Formula  Symmetry  System  Functional  Remark  Result
amorphous La₀.₉₇Sc₀.₀₃OxNy (N/(N+O) = 0.7)  -  -  ML-r2SCAN+rVV10  a learned potential made the glass  formation energy per atom (E_form) -2.08 eV atom⁻¹
KTa₀.₂₅Nb₀.₇₅O₃–PbSnO₃ heterointerface, pseudomorphic on NaNbO₃(001)  -  -  an ML model of a dielectric-dependent hybrid + spin-orbit coupling  this method failed a lab check  CBO (PbSnO₃ relative to KTa₀.₂₅Nb₀.₇₅O₃) 0.72 eV
CoFeLi₄S₄  P2₁  hydrogen interstitial  an ML model of the study of a defect (r2SCAN+rVV10, against HSE06's band edges)  further charges may be stable  defect formation energy E_f (E_F at midgap, most favorable chemical potentials) 1.57 eV
TiSe/BAs (001)  -  -  ML-r²SCAN  -  interfacial energy σ 0.78 J/m²
NdAlO₃ (01-12) covered by hexagonal Si₃N₄ (10-10)  -  -  ML-r2SCAN+rVV10  this method failed a lab check  separation work 2.92 J/m²
Au₄Ba₂GaSn₃  P-4m2  -  ML-r²SCAN  -  bulk modulus B_0 66 GPa
crystalline TaWN₂/amorphous Al₂O₃ interface  -  -  ML-r²SCAN  a learned potential made the glass  work of adhesion W_ad for rigid separation 1.18 J/m²
CsSiAsTe  P-43m  (221) surface  ML-r²SCAN  -  specific surface energy 0.14 J/m²
SnSe₂ monolayer in contact with Ag (110)  -  -  ML-r2SCAN+rVV10  -  work of adhesion W_adh for rigid separation 1.09 J/m²
BeGa₂O₄  R-3  -  ML-r²SCAN  without LO-TO splitting  top zone-centre optical mode 896 cm-1
cubic HfO₂ (111) covered by La₂O₂Te (103)  -  -  ML-r2SCAN+rVV10  this method failed a lab check  separation work 1.03 J/m²
CsTlGeOSe2  C2/m  (101) surface  ML-r2SCAN+rVV10  -  specific surface energy 0.23 J/m²